Machine-learning estimates, not calculations

P21/c tricalcium tungstate (010) with a Cmcm hafnium digermanide (021) overlayer by ML-r2SCAN+rVV10 (remark: this method failed a lab check: work of separation) => interface separation energy 1 J/m2
Fm-3m calcium fluoride (111) with an I4/mmm Y2BiO2(001) overlayer by ML-r2SCAN+rVV10 (remark: this method failed a lab check: work of separation) => interface separation energy 0.7 J/m2
P-3m1 tin disulfide (0001) with a P42/ncm gold(I) iodide (001) overlayer by ML-r2SCAN+rVV10 => interface separation energy 0.2 J/m2
P4/mmm iron platinum (001) with a P213 cobalt monosilicide (100) overlayer by ML-r2SCAN+rVV10 => interface separation energy 4 J/m2
Fm-3m actinium(111) with a Pbcn dimolybdenum carbide (010) overlayer by ML-r2SCAN+rVV10 => interface separation energy 3.4 J/m2
Pm-3m LiTl(110) on P4/mbm V3B2(100) by ML-r2SCAN+rVV10 => interface separation energy 2.4 J/m2
Pm-3m scandium trialuminide (100) with a P4/nmm HfSiS(001) overlayer by ML-r2SCAN+rVV10 => interface separation energy 1.1 J/m2
iridium(111)–yttrium disilicate (110) (thortveitite structure) interface by ML-r2SCAN+rVV10 (remark: this method failed a lab check: a work of adhesion's change between two substrates) => work of interfacial separation per unit area 1.1 J/m2
P63/mcm Sc5Si3(0001) with a Pm-3m ScPt3(100) overlayer by ML-r2SCAN+rVV10 => interface separation energy 4 J/m2
Fm-3m germanium telluride (100) with a Fm-3m neodymium monoselenide (100) overlayer by ML-r2SCAN+rVV10 (remark: this method failed a lab check: work of separation) => interface separation energy 1.2 J/m2
P4/nmm lanthanum oxychloride (001) with a Fm-3m calcium telluride (100) overlayer by ML-r2SCAN+rVV10 => interface separation energy 0.3 J/m2
Al3Sc(111)–ditantalum silicide (101) (CuAl2 structure) interface by ML-r2SCAN+rVV10 (remark: this method has passed no lab check, and failed one on pairs that react) => work of interfacial separation per unit area 3.2 J/m2
I4/mmm lithium cyanamide (101) with a R-3m RbNdO2(0001) overlayer by ML-r2SCAN+rVV10 => interface separation energy 0.2 J/m2
P-3m1 platinum diselenide (0001) with an I4/mmm NbGa3(101) overlayer by ML-r2SCAN+rVV10 => interface separation energy 1.1 J/m2
Fm-3m Rh(100) on Fdd2 PtF4(100) by ML-r2SCAN+rVV10 (remark: this method failed a lab check: work of separation) => interface separation energy 1.8 J/m2
P63/mmc TiSe(10-10) on Pm-3m RbAu(110) by ML-r2SCAN+rVV10 (remark: this method failed a lab check: work of separation) => interface separation energy 0.7 J/m2
F-43m zinc sulfide (110) with a P42/m palladium sulfide (110) overlayer by ML-r2SCAN+rVV10 => interface separation energy 0.4 J/m2
CuAu(101) on YVO4(100) (zircon structure) by ML-r2SCAN+rVV10 (remark: this method failed a lab check: a work of adhesion's change between two substrates) => work of interfacial separation per unit area 0.7 J/m2
Pnma calcium scandate (001) with an I4/mmm potassium uranate (001) overlayer by ML-r2SCAN+rVV10 => interface separation energy 0.6 J/m2
P21/m molybdenum ditelluride (001) with an Imm2 Cu2SnTe3(010) overlayer by ML-r2SCAN+rVV10 => interface separation energy 0.3 J/m2
R-3 ZnPdF6(12-32) with a P63/mmc AuSn(10-11) overlayer by ML-r2SCAN+rVV10 (remark: this method failed a lab check: work of separation) => interface separation energy 2.4 J/m2
Fd-3m germanium(100) with a Cmcm vanadium monoboride (010) overlayer by ML-r2SCAN+rVV10 (remark: this method failed a lab check: work of separation) => interface separation energy 3.3 J/m2
Im-3m tantalum(100) with a Pnma dinickel silicide (100) overlayer by ML-r2SCAN+rVV10 => interface separation energy 4.9 J/m2
P4/mmm CoPt(100) on P21/m HfS3(001) by ML-r2SCAN+rVV10 (remark: this method failed a lab check: work of separation) => interface separation energy 2.2 J/m2
P4/mbm Hf3Si2(110) on P63/mmc Cr2AlC(0001) by ML-r2SCAN+rVV10 => interface separation energy 5 J/m2
chromium(110)–calcium molybdate (001) (scheelite structure) interface by ML-r2SCAN+rVV10 (remark: this method failed a lab check: a work of adhesion's change between two substrates) => work of interfacial separation per unit area 1.9 J/m2
P4/mbm YB4(100) on P4/mmm TiAl(001) by ML-r2SCAN+rVV10 => interface separation energy 3.2 J/m2
P63/mmc Co(10-10) on P213 RuSi(100) by ML-r2SCAN+rVV10 (remark: this method failed a lab check: work of separation) => interface separation energy 3.6 J/m2
Pnma dicobalt silicide (001) with a Pm-3m PrHg(111) overlayer by ML-r2SCAN+rVV10 => interface separation energy 2.7 J/m2
Pm-3m Na3OCl(100) with a Pmn21 Te2SO7(010) overlayer by ML-r2SCAN+rVV10 => interface separation energy 0.6 J/m2
calcium(001)–S-terminated Ti2SC(0001) (211 MAX structure) interface by ML-r2SCAN+rVV10 (remark: this method has passed no lab check, and failed one on pairs that react) => work of interfacial separation per unit area 2.7 J/m2
P63/mmc Be(0001) on Pnma SrZrO3(010) by ML-r2SCAN+rVV10 (remark: this method failed a lab check: work of separation) => interface separation energy 1.3 J/m2